# A fitted model's guesses for possibly hypothetical materials (not first-principles results)

Compound & Space group & Case & Method & Remark & Result \\
\hline
PbGeS3 & No. 14 & point defect P_S & ML-r2SCAN+rVV10 with HSE06 band edges & further charges may be stable & ε(0/-1) − E_v 0.76 eV \\
cubic La2Zr2O7(110) with an orthorhombic SiS2(110) overlayer & - & - & ML-r2SCAN+rVV10 with HSE06 band edges & - & valence band step from La2Zr2O7 to SiS2 -0.33 eV \\
Ni2NbNd2B11 & No. 156 & - & ML-DFT (r2SCAN) & - & plasma frequency ω_p 2.59 eV \\
TiYBO7 & No. 14 & at 300 K & ML-r2SCAN+U & - & phonon thermal conductivity of the isotopically pure crystal 2.95 W/(m·K) \\
Yb3ZrO & Pm-3m & - & ML-DFT (r2SCAN) & - & G 39.2 GPa \\
Ba3O2 & No. 148 & - & ML-r2SCAN+rVV10 & - & G 9.4 GPa \\
Ge18Si5 & I-43m & - & ML-DFT (r2SCAN) & - & electronic contribution to the dielectric constant 15.9 \\
melt-quenched amorphous As15Ge48Se37 & - & - & ML-r2SCAN+D3 & a learned potential made the glass & estimated band gap excluding tail states 1.31 eV \\
melt-quenched amorphous Sc0.61Hf0.31Ti0.08O1.695 & - & - & ML-r2SCAN+rVV10 & a learned potential made the glass & formation energy E_f -3.74 eV/atom \\
amorphous Ta54Al32Hf14 oxynitride with 27% N & - & - & ML-r2SCAN with HSE06's shift & a learned potential made the glass; this method failed a lab check & estimated Tauc bandgap E_g 3.67 eV \\
(010) WTaTe4 surface & No. 31 & - & ML-RPBE & - & ΔE_ads(NH) at the RPBE level 1.34 eV \\
SnAg2RaSeS3 & No. 1 & - & ML-r2SCAN+rVV10 & without LO-TO splitting & highest optical phonon frequency at Γ 353 cm⁻¹ \\
Sc6P3Se2S & No. 12 & point defect v_S[0], S-rich & ML-DFT (r2SCAN) & - & formation enthalpy 4.65 eV \\
Ta3V in contact with a-Al2O3 & - & - & ML-DFT (r2SCAN) & a learned potential made the glass; this method failed a lab check & gate electrode EWF 3.84 eV \\
Mg2CoBr6 & P-31m & (2-1-11) surface, from the bulk band edges & ML-hybrid DFT (HSE06) & - & E_vac − E_VBM 7.83 eV \\
W3Gd2O12 & No. 230 & - & ML-DFT (r2SCAN) & without LO-TO splitting & highest optical phonon frequency at Γ 1017 cm⁻¹ \\
(02-1) C12H32CuF2N4O4 surface & No. 2 & - & ML-r2SCAN+rVV10 & - & surface formation energy 0.16 J/m2 \\
(001) PAu2 surface & No. 10 & - & ML-DFT (r2SCAN) & - & work function φ 5.07 eV \\
Cmcm La3TaO7(110) on Cmcm InPO4(010) & - & - & ML-r2SCAN+rVV10 with HSE06 band edges & - & valence band step from InPO4 to La3TaO7 1.87 eV \\
FeMg2BiO6 & No. 146 & point defect Mo_Bi & ML-r2SCAN with HSE06 band edges & further charges may be stable & ε(0/-1) − E_v 2.83 eV \\
amorphous S24Ge19Ga12Se45 & - & - & an ML model of a learned potential & - & density (d) 3.79 g/cm3 \\
Os(0001) in contact with rock salt-structured NaF(001) & - & - & ML-r2SCAN+rVV10 with HSE06 band edges & - & n-type Schottky barrier height 4.84 eV \\
(001) Mo2CoFe3Cr2O12 surface & No. 15 & from the bulk band edges & ML-hybrid DFT (HSE06) & - & E_vac − E_VBM 5.13 eV \\
LuRbTe2 & No. 166 & - & ML-r2SCAN+rVV10 & - & electron band mass 0.46 mₑ \\